At the ML-r²SCAN shifted to the HSE06 gap level, trigonal Ca2ZnMnO2S2 (space group P3m1, trigonal) shows an Abbe's number of 20.
According to ML-r²SCAN shifted to the HSE06 gap, trigonal HgPtF6 (space group P-31c, trigonal) has an Abbe's number of 26.
At the ML-r²SCAN+U shifted to the HSE06 gap level, CaInMoF6 (space group C2/m) shows an Abbe's number of 21.
According to ML-r²SCAN shifted to the HSE06 gap, RaCl2O8 (space group C2/m) has an Abbe's number of 75.